Compound; Functional; Remark; Formation energy E_f [eV atom⁻¹]
melt-quenched amorphous Ge–Y–P–O (13.7 at.% Ge, 13 at.% Y, 7.5 at.% P and 65.8 at.% O); ML-r2SCAN+rVV10; a learned potential made the glass; -2.72
amorphous La76Al24 oxide; ML-r2SCAN+rVV10; a learned potential made the glass; -3.60
a-CoTaB (atomic ratio Co:Ta:B = 74:22:4); ML-r²SCAN; a learned potential made the glass; 0.05
melt-quenched amorphous Ta–Al–La–O (13.2 at.% Ta, 12.2 at.% Al, 9.4 at.% La and 65.3 at.% O); ML-r2SCAN+rVV10; a learned potential made the glass; -3.32
melt-quenched amorphous Si–In–Mg–O (17.5 at.% Si, 12.9 at.% In, 7.6 at.% Mg and 62 at.% O); ML-r2SCAN+rVV10; a learned potential made the glass; -2.57
amorphous As37Ge9Se40S14; ML-r2SCAN+rVV10; a learned potential made the glass; -0.08
a-CoTaZr (atomic ratio Co:Ta:Zr = 57:37:6); ML-r²SCAN; a learned potential made the glass; 0.02
amorphous Si65Mg25Y10 oxide; ML-r2SCAN+rVV10; a learned potential made the glass; -3.07